Estimates from a network trained on simulations (not simulated directly):

ML-r2SCAN+rVV10 with HSE06 band edges gives Ag(111) on a TiO2-terminated SrTiO3(001) (cubic perovskite type) substrate a Schottky barrier height for electrons of 0.27 eV.
ML-r2SCAN+rVV10 with HSE06 band edges predicts that TiAl(101) on a WO3(001) (monoclinic tungsten trioxide type) substrate has a Schottky barrier height for electrons of -0.02 eV.
ML-r2SCAN+rVV10 with HSE06 band edges gives Sb(0001) on a ZrSiO4(100) (zircon type) substrate a Schottky barrier height for electrons of 2.04 eV.
ML-r2SCAN+rVV10 with HSE06 band edges predicts that NiAl(110) on ZnGa2O4(001) (spinel structure) has a Schottky barrier height for electrons of 0.59 eV.
ML-r2SCAN+rVV10 with HSE06 band edges gives Ir(001) on an In2O3(11−20) (corundum structure) substrate a Schottky barrier height for electrons of -0.24 eV.
ML-r2SCAN+rVV10 with HSE06 band edges predicts that Ce(111) on a SrO(110) (rock salt type) substrate has a Schottky barrier height for electrons of 0.60 eV.
ML-r2SCAN+rVV10 with HSE06 band edges predicts that Tl(0001) on a Si2N2O(010) (sinoite type) substrate has a Schottky barrier height for electrons of 4.14 eV.
ML-r2SCAN+rVV10 with HSE06 band edges predicts that Bi(0001) on a SrHfO3(001) (orthorhombic perovskite type) substrate has a Schottky barrier height for electrons of 2.53 eV.
ML-r2SCAN+rVV10 with HSE06 band edges predicts that Li(110) on a ZrO2(110) (polar orthorhombic hafnia structure) substrate has a Schottky barrier height for electrons of 0.92 eV.
ML-r2SCAN+rVV10 with HSE06 band edges gives Ni(111) on a Li2CO3(001) (zabuyelite type) substrate a Schottky barrier height for electrons of 4.10 eV.
ML-r2SCAN+rVV10 with HSE06 band edges predicts that AgMg(110) on MgGa2O4(001) (spinel structure) has a Schottky barrier height for electrons of 0.79 eV.
ML-r2SCAN+rVV10 with HSE06 band edges predicts that Bi(0001) on ZnGa2O4(001) (spinel structure) has a Schottky barrier height for electrons of 1.04 eV.